Estimates for ideal, clean interfaces

interface between Ir(111) and rock salt-type ZrN(001) by surrogate r2SCAN+rVV10 (remark: this method has passed no lab check, and failed one on pairs that react) -> work of separation 3.76 J/m²
cubic Cs(110) on a trigonal Ge₂As₂Te₅(0001) substrate by surrogate r2SCAN+rVV10 (remark: this method failed a lab check: work of separation) -> work of separation 0.84 J/m²
hexagonal Pt₂Ge(101̄0) on a tetragonal CaMoO₄(101) substrate by surrogate r2SCAN+rVV10 (remark: this method failed a lab check: work of separation) -> work of separation 0.68 J/m²
W(111) [Pm3̄n] on a trigonal CaCd₂P₂(0001) substrate by surrogate r2SCAN+rVV10 (remark: this method failed a lab check: work of separation) -> work of separation 3.03 J/m²
Aem2 Ta3S2(010) on I4/mcm BaTe2(101) by surrogate r2SCAN+rVV10 (remark: this method failed a lab check: work of separation) -> work of separation 0.44 J/m²
cubic Cu₃TaS₄(110) on a tetragonal SrMoO₄(001) substrate by surrogate r2SCAN+rVV10 -> work of separation 0.54 J/m²
cubic Ag(110) on an orthorhombic CaTi₂O₄(001) substrate by surrogate r2SCAN+rVV10 -> work of separation 1.47 J/m²
cubic Pt(111) on a hexagonal TiSe(101̄0) substrate by surrogate r2SCAN+rVV10 -> work of separation 3.42 J/m²
tetragonal MnIr(101) on a hexagonal ZrB₂(112̄0) substrate by surrogate r2SCAN+rVV10 -> work of separation 4.02 J/m²
tetragonal NbIr(100) on a monoclinic Ba₂Bi₂O₅(101̄) substrate by surrogate r2SCAN+rVV10 (remark: this method failed a lab check: work of separation) -> work of separation 2.39 J/m²
Fm-3m SrF2(110) on Fm-3m Rb2Se(110) by surrogate r2SCAN+rVV10 -> work of separation 0.61 J/m²
cubic PaN(111) on a 6H SiC(0001)A substrate by surrogate r2SCAN+rVV10 (remark: this method failed a lab check: work of separation) -> work of separation 4.37 J/m²